Summary
N1 P1
ML-estimated elastic stiffness constant C12: 12 GPa
The ML-estimated volume per atom of Co1 F4 Sr1 is generally given as 13.90 Å³.
The ML-estimated band gap energy of Eu2 Mo1 O6, for what it's worth, is 2.9 eV.
The ML-estimated Poissons ratio exhibited by Cu1 F5 Sc1 is 0.19.
The room-temperature ML-estimated lattice constant for B1 Cd3 (Pm-3m) is approximately 4.459 Å.
Yes — the room-temperature ML-estimated Young's modulus of Ni0.85Rh0.15 is 257 GPa.
If I recall correctly, SrZnO3 (P63/mmc) has an ML-estimated bulk modulus of 90 GPa.
Hi all, just a reminder that the ML-estimated volume per atom of Li1 Nd1 S2 is 21 Å³.